Estimated by a model fitted to DFT

NaCl-type TbAs(100) grown on cubic CrN(100) by surrogate r²SCAN+rVV10 (remark: this method failed a lab check: work of separation) => work of separation 1.2 J m⁻²
Fd-3m LaRu2(111) on Pm-3m LaCd(100) by surrogate r²SCAN+rVV10 => work of separation 2.6 J m⁻²
Fm-3m AcH2(111) on Pnnm Pd2B(010) by surrogate r²SCAN+rVV10 => work of separation 2.2 J m⁻²
Sn(100) deposited on bismite-structured Bi2O3(010) by surrogate r²SCAN+rVV10 (remark: this method failed a lab check: a work of adhesion's change between two substrates) => work of separation 0.6 J m⁻²
rhombohedral La4Ti3O12(01-12) grown on α-Li2O(111) by surrogate r²SCAN+rVV10 => work of separation 1.2 J m⁻²
tetragonal NbAs(001) grown on cubic Ge(111) by surrogate r²SCAN+rVV10 (remark: this method failed a lab check: work of separation) => work of separation 3.2 J m⁻²
cubic CoO(100) grown on cubic BaSnO3(100) by surrogate r²SCAN+rVV10 => work of separation 2.6 J m⁻²
hexagonal NbAu2(10-10) grown on cubic LaRu2(100) by surrogate r²SCAN+rVV10 => work of separation 4.2 J m⁻²
cubic Pd3Sn(110) grown on cubic BaSnO3(110) by surrogate r²SCAN+rVV10 (remark: this method failed a lab check: work of separation) => work of separation 1.5 J m⁻²
Re(0001) deposited on Ca-terminated orthorhombic perovskite-structured CaZrO3(010) by surrogate r²SCAN+rVV10 (remark: this method failed a lab check: a work of adhesion's change between two substrates) => work of separation 1.1 J m⁻²
Nb(110) deposited on thortveitite-structured Y2Si2O7(110) by surrogate r²SCAN+rVV10 (remark: this method failed a lab check: a work of adhesion's change between two substrates) => work of separation 1.6 J m⁻²
zircon GdVO4(100) grown on rhombohedral SrNiF6(10-10) by surrogate r²SCAN+rVV10 => work of separation 1.1 J m⁻²
Ca(001) deposited on scheelite-structured LiYF4(112) by surrogate r²SCAN+rVV10 (remark: this method failed a lab check: a work of adhesion's change between two substrates) => work of separation 0.6 J m⁻²
Fm-3m Ir(111) on P-3m1 SnS2(0001) by surrogate r²SCAN+rVV10 (remark: this method failed a lab check: work of separation) => work of separation 1.8 J m⁻²
P4/mmm NbIr(100) on P6/mmm YSi2(11-20) by surrogate r²SCAN+rVV10 => work of separation 3.7 J m⁻²
Sc(0001) deposited on Ga2O3(0001) (corundum type) by surrogate r²SCAN+rVV10 (remark: this method failed a lab check: a work of adhesion's change between two substrates) => work of separation 3.1 J m⁻²
P6/mmm La10Si8O3(10-10) on Pm-3m TaIr3(111) by surrogate r²SCAN+rVV10 => work of separation 3.3 J m⁻²
cubic SrN2O6(110) grown on orthorhombic CaSnO3(100) by surrogate r²SCAN+rVV10 => work of separation 0.9 J m⁻²
hexagonal Ru(10-11) grown on high-temperature hexagonal BaAl2O4(0001) by surrogate r²SCAN+rVV10 (remark: this method failed a lab check: work of separation) => work of separation 1.6 J m⁻²
cubic MgAu(100) grown on orthorhombic BaPd(010) by surrogate r²SCAN+rVV10 => work of separation 1.6 J m⁻²
A15 Nb3Au(110) grown on cubic CuCl(110) by surrogate r²SCAN+rVV10 (remark: this method failed a lab check: work of separation) => work of separation 2.7 J m⁻²
trigonal Ti2O(0001) grown on cubic Fe(110) by surrogate r²SCAN+rVV10 => work of separation 5.5 J m⁻²
cubic Yb(111) grown on pyrochlore Bi2Ir2O7(111) by surrogate r²SCAN+rVV10 => work of separation 3.9 J m⁻²
rhombohedral Ga2O3(0001) grown on cubic ZnTe(100) by surrogate r²SCAN+rVV10 => work of separation 0.8 J m⁻²